Wherever a method is named below, the value is a machine-learned estimate of what it would give, not a calculation or measurement. Some random noise has been added.

Note that the ML-estimated r2SCAN segregation energy (dopant energy at the best interface site minus that inside the semiconductor) for a single Co interstitial in the interfacial region of HfSn/SiGe(110) (remark: an idealized interface) is -2.78 eV.
At the ML-estimated HSE06 level, the pair binding energy for the 1NN complex of an extra Fe atom between lattice sites with a single Fe atom replacing Si in 4H-SiC (remark: all defects neutral) is 3.4 eV.
As for an interface holding O impurities at 2.3e14 cm⁻² between Cu(001) and B-ended TaB2(0001) (aluminium diboride structure) (remark: this method has passed no lab check, and failed one on pairs that react), the relaxed work of separation (cost per unit area of detaching the film, with the impurity on the more favourable face) with ML-estimated r2SCAN+rVV10 comes out at 2.4 J/m2.
Method: ML-estimated HSE06; property: pair binding energy (neutral charge states, negative if unbound); structure: Pd at an interstitial site and C on the Si sublattice side by side in SiGe; value: 0.4 eV.
The neutral complex binding energy obtained with ML-estimated HSE06 for a single O atom replacing Si with substitutional Sr on the Ge site as its nearest neighbour in SiGe is 3.6 eV.
The ML-estimated r2SCAN+rVV10 data give the relaxed separation work (lower of the values for leaving the impurity on the film or on the substrate) for the In(101)/ZrC(001) (rock salt structure) interface after the addition of 1.4e15 C atoms per square centimetre (remark: this method has passed no lab check, and failed one on pairs that react) as about 1.0 J/m².
The ML-estimated r2SCAN interface segregation energy (referenced to the dopant inside the semiconductor, negative if the best interface site attracts it) for the Sc_i defect in the interfacial region of amorphous TiZrO4/Ge(001) (remark: an idealized interface; a learned potential made the glass) is -4.67 eV.
Q: What is the ML-estimated r2SCAN+rVV10 relaxed film-substrate work of separation for an interface holding 2.3e14 Cr atoms per square centimetre between Sb(0001) and LaPO4(010) (monazite structure) (remark: this method failed a lab check: a work of adhesion's change between two substrates)? A: 0.44 J/m2.
ML-estimated r2SCAN | a single Li interstitial at an interface site in the Pb/Si(111) stack (remark: an idealized interface) | interfacial segregation energy (energy at the preferred interface site, taking the semiconductor interior as zero) | -0.6 eV
Density functional theory with ML-estimated HSE06 puts the defect-pair binding energy (all species neutral, positive for attraction) for a pair of adjacent defects in SiGe (F-43m) comprising a vacant Ge site and substitutional Se on the Ge site at 2.4 eV.
We report the ML-estimated r2SCAN+rVV10 interfacial work of separation (both surfaces relaxed, impurity retained by the one that binds it more strongly) for In(101) on N-ended Ta2N(-12-11) (ε-Fe2N structure) with a sheet density of 7.8e14 S atoms per cm² where the two meet (remark: this method has passed no lab check, and failed one on pairs that react) as 0.32 J/m².
ML-estimated r2SCAN puts the relaxed work of separation for W(110) bonded to rock salt-type HfN(110) with N at 0.58 monolayer coverage in between (remark: not checked against measurements) at about 3.32 J/m2.
ML-estimated r2SCAN predicts the interfacial work of separation for the Fe(110)/Co-ended FeSi-type CoSi(111) stack with C at 1/3 monolayer coverage between the layers (remark: not checked against measurements) to be 3.97 J/m2.
Method: ML-estimated r2SCAN; property: bulk-to-interface segregation energy; structure: an interstitial Hf atom at the plane of contact between Ru2Si and SiGe(110) (remark: an idealized interface); value: -2.46 eV.
Within the ML-estimated r2SCAN approximation, the bulk-to-interface transfer energy (dopant energy at the best interface site minus that in the semiconductor) for Mg on a host lattice site at the boundary between Ge(001) and a film of Hf5Si3 (remark: an idealized interface) takes the value -1.7 eV.
In the ML-estimated r2SCAN description of substitutional Te at the plane of contact between NiGa (CsCl type) and Si(111) (remark: an idealized interface), the segregation energy (minimum dopant energy over interface sites minus its energy within the semiconductor) is -1.5 eV.
